Crystal & Space group & System & Theory & Remark & Result \\
\hline
Hf3 N2 O3 & #63 & Nb-on-Hf substitution & an ML model of the study of a defect (r²SCAN, against HSE06's band edges) & further charges may be stable & defect formation energy at mid-gap under the most favorable growth conditions 1.4 eV \\
CdZnTe2 & R3m & Pr on Cd's site, in the growth that favours it most & ML-r²SCAN+rVV10 with HSE06 band edges & further charges may be stable & formation energy ΔEf with the Fermi level at the center of the bandgap 1.5 eV \\
carbon & #227 & substitutional B atom, growth conditions giving the lowest defect formation energy & ML-r²SCAN with HSE06 band edges & further charges may be stable & formation energy ΔEf with the Fermi level at the center of the bandgap 0.9 eV \\
Sc3GaO6 & R-3 & Zr on Sc's site, in the growth that favours it most & ML-r²SCAN with HSE06 band edges & further charges may be stable & formation energy ΔEf with the Fermi level at the center of the bandgap -0.2 eV \\
Ca4TiN4 & P-1 & C on N's site, in the growth that favours it most & ML-r²SCAN with HSE06 band edges & further charges may be stable & formation energy ΔEf with the Fermi level at the center of the bandgap 1.6 eV \\
In2 S2 Se2 Zn1 & #1 & Li-on-Zn substitution, growth conditions giving the lowest defect formation energy & ML-r²SCAN+rVV10 with HSE06 band edges & further charges may be stable & formation energy ΔEf with the Fermi level at the center of the bandgap 0.5 eV \\
Ba5 O15 Ta4 & #164 & missing Ta atom, growth conditions giving the lowest defect formation energy & ML-r²SCAN with HSE06 band edges & further charges may be stable & formation energy ΔEf with the Fermi level at the center of the bandgap 2.4 eV \\
rubidium hexafluoroantimonate & #148 & Sr-on-Rb substitution, growth conditions giving the lowest defect formation energy & ML-r²SCAN with HSE06 band edges & further charges may be stable & formation energy ΔEf with the Fermi level at the center of the bandgap -0.6 eV \\
yttrium digermanate & #227 & N-on-O substitution, growth conditions giving the lowest defect formation energy & ML-r²SCAN with HSE06 band edges & further charges may be stable & formation energy ΔEf with the Fermi level at the center of the bandgap 2.7 eV \\
thallium(I) tellurite & #14 & N-on-O substitution, growth conditions giving the lowest defect formation energy & ML-r²SCAN+rVV10 with HSE06 band edges & further charges may be stable & formation energy ΔEf with the Fermi level at the center of the bandgap 3.2 eV \\
MgMo2O7 & P21/c & interstitial N & an ML model of the study of a defect (r²SCAN, against HSE06's band edges) & further charges may be stable & defect formation energy at mid-gap under the most favorable growth conditions 4.6 eV \\
Ga1 In7 P8 & #216 & O-on-P substitution, growth conditions giving the lowest defect formation energy & ML-r²SCAN+rVV10 with HSE06 band edges & further charges may be stable & formation energy ΔEf with the Fermi level at the center of the bandgap 1.5 eV \\
Y4GeO8 & Pnma & V on Ge's site, in the growth that favours it most & ML-r²SCAN with HSE06 band edges & further charges may be stable & formation energy ΔEf with the Fermi level at the center of the bandgap 0.2 eV \\
GaAlAs2 & R3m & interstitial Al, in the growth that favours it most & ML-r²SCAN with HSE06 band edges & further charges may be stable & formation energy ΔEf with the Fermi level at the center of the bandgap 3.4 eV \\
huntite (CaMg₃(CO₃)₄) & - & Mn-on-Mg substitution, growth conditions giving the lowest defect formation energy & ML-r²SCAN with HSE06 band edges & further charges may be stable & formation energy ΔEf with the Fermi level at the center of the bandgap 0.1 eV \\
Al3 C3 Sc1 & #194 & Tb-on-Sc substitution, growth conditions giving the lowest defect formation energy & ML-r²SCAN with HSE06 band edges & further charges may be stable & formation energy ΔEf with the Fermi level at the center of the bandgap 0.0 eV \\
Ag2BeGeTe2S2 & C2 & Ag vacancy, in the growth that favours it most & ML-r²SCAN+rVV10 with HSE06 band edges & further charges may be stable & formation energy ΔEf with the Fermi level at the center of the bandgap 0.1 eV \\
Be1 Se3 Zn2 & #36 & P-on-Se substitution & an ML model of the study of a defect (r²SCAN+rVV10, against HSE06's band edges, with one trapped carrier's self-interaction removed) & further charges may be stable & defect formation energy at mid-gap under the most favorable growth conditions 0.2 eV \\
Sc2S3 & Fddd & Zr on Sc's site & an ML model of the study of a defect (r²SCAN, against HSE06's band edges) & further charges may be stable & defect formation energy at mid-gap under the most favorable growth conditions -0.7 eV \\
BaCa4O5 & R-3m & N on O's site & an ML model of the study of a defect (r²SCAN, against HSE06's band edges) & further charges may be stable & defect formation energy at mid-gap under the most favorable growth conditions 1.4 eV \\
Ga2 Mg1 O6 Si1 & #14 & missing O atom, growth conditions giving the lowest defect formation energy & ML-r²SCAN with HSE06 band edges & further charges may be stable & formation energy ΔEf with the Fermi level at the center of the bandgap 1.0 eV \\
Li3 Na1 O4 Ti1 & #88 & missing Na atom, growth conditions giving the lowest defect formation energy & ML-r²SCAN with HSE06 band edges & further charges may be stable & formation energy ΔEf with the Fermi level at the center of the bandgap 0.3 eV \\
Cu2 Ge1 S2 Se2 Zn1 & #31 & Cl-on-Se substitution, growth conditions giving the lowest defect formation energy & ML-r²SCAN with HSE06 band edges & further charges may be stable & formation energy ΔEf with the Fermi level at the center of the bandgap 1.1 eV \\
Heusler Fe₂TiSi & - & Cr-on-Si substitution, growth conditions giving the lowest defect formation energy & ML-r²SCAN with HSE06 band edges & further charges may be stable & formation energy ΔEf with the Fermi level at the center of the bandgap 1.1 eV \\